Estimates, from a fitted model

For each compound: ML-estimated room-temperature thermal conductivity [W/(cm K)]; ML-estimated bulk modulus [GPa]; ML-estimated θ_D [K]
Cu2Re3Te6 = 0.0191, 41, 157
LiAgSb2Se4 = 0.0055, 35, 185
ReNiSe3 = 0.0288, 66, 230
N4I2O15 = 0.0114, 18, 225
Cd6SnMnP6 = 0.0186, 67, 241
RbSr3Ag5Te6 = 0.00469, 35, 157
Yb2Y2Lu2Si6O21 (C2/m) = 0.0459, 150, 494
EuP6O10 = 0.0304, 29, 317
Hf3Pd3Sb4 (I-43d) = 0.0237, 120, 257
Al0.41In0.59As = 0.059, 67, 284
Mg8SiSn3 = 0.0384, 45, 385
Mg2Si0.5Ge0.5 = 0.0409, 54, 521
KPr(WO4)2 = 0.0254, 90, 313
Ag0.08InLi0.92Se2 = 0.0268, 35, 215
CaNi(SeO4)2 = 0.0283, 68, 396
BaSbCu = 0.0258, 49, 250
GdAsS4 = 0.0192, 43, 248
Y2Pt2O7 = 0.067, 220, 446
Ge0.72Sn0.28 = 0.071, 66, 295
Ni0.96Te1.01As0.009P0.021 (P63/mmc) = 0.157, 80, 253
Ba6Ni25Se27 = 0.0457, 61, 236
Hg0.92Mg0.08S = 0.0082, 55, 155
Ga1.6Ge0.4Ru (Fddd) = 0.0465, 170, 420
Sc2S5 (C2/c) = 0.0311, 59, 368
Pd(ClO3)2 = 0.0311, 15, 200
Nd0.97Eu0.03GaO3 = 0.055, 180, 506
RbAg5Te3 (P42/mnm) = 0.00190, 35, 139
Li3Bi3Te3PbO5 = 0.0122, 46, 195
LiLa2AgS4 = 0.0123, 58, 275
As0.57GaP0.43 = 0.181, 80, 376
Sb2Te2.91Se0.09 = 0.0108, 36, 165
AsBa2Cl2O3 = 0.0157, 41, 239